Estimated by a model fitted to DFT

Crystal  Symmetry  System  Theory  Remark  Result
monoclinic HfO2  P21/c  Sc on Hf's site next to interstitial Cr  ML-estimated hybrid DFT (HSE06)  -  binding energy of the complex (energy cost of separating the pair) for Fermi level at the host's own trapped hole's level 0.83 eV
zincblende zinc telluride  -  complex of a B atom occupying a Zn lattice site and an Y atom occupying a Zn lattice site  ML-estimated hybrid DFT (HSE06)  -  binding energy of the complex (energy cost of separating the pair) for B_Zn¹⁻ + Y_Zn¹⁺ ⇌ (B_Zn-Y_Zn)⁰ 0.68 eV
zinc-blende ZnS  -  chlorine hopping between interstitial positions, 3+ charge state  ML-estimated hybrid DFT (HSE06)  -  migration barrier 1.49 eV
rutile (titania)  -  Na_Ti-F_O associate  estimated hybrid DFT (HSE06)  -  binding energy of the complex (energy cost of separating the pair) for F_O¹⁺ + Na_Ti¹⁻ + h⁺ ⇌ (F_O-Na_Ti)¹⁺ 0.56 eV
β-silicon nitride  -  H_i-Cr_i associate  ML-estimated hybrid DFT (HSE06)  shallow levels aren't counted  (1+/0) charge transition level above the VBM 2.67 eV
cubic gallium(III) arsenide  -  P_Ga-In_Ga associate  ML-predicted hybrid DFT (HSE06)  -  binding energy of the complex (energy cost of separating the pair) for Fermi level at the valence band maximum 0.05 eV
β-silicon carbide  -  H_i-Ge_Si associate  surrogate hybrid DFT (HSE06)  -  binding energy of the complex (energy cost of separating the pair) for Ge_Si⁰ + H_i¹⁻ ⇌ (Ge_Si-H_i)¹⁻ -0.09 eV
alpha-quartz germania  No. 152  Li_i-C_Ge associate  ML-estimated hybrid DFT (HSE06)  shallow levels aren't counted  (0/1−) charge transition level below the CBM 0.89 eV
wurtzite aluminum nitride  No. 186  Li_i-N_Al associate  surrogate hybrid DFT (HSE06)  -  binding energy of the complex (energy cost of separating the pair) for N_Al⁴⁻ + Li_i¹⁺ ⇌ (N_Al-Li_i)³⁻ 4.21 eV
diamond-cubic silicon  -  silicon-vacancy-assisted migration of silicon-site iodine, 1- charge state  ML-hybrid DFT (HSE06)  -  migration barrier 1.77 eV
rutile stannic oxide  -  Zr_Sn-C_Sn associate  surrogate hybrid DFT (HSE06)  -  binding energy of the complex (energy cost of separating the pair) for C_Sn¹⁺ + Zr_Sn¹⁺ ⇌ (C_Sn-Zr_Sn)²⁺ 0.67 eV
m-zirconium dioxide  -  W_Zr-Si_Zr associate  ML-predicted hybrid DFT (HSE06)  shallow levels aren't counted  (0/1−) charge transition level above the VBM 4.74 eV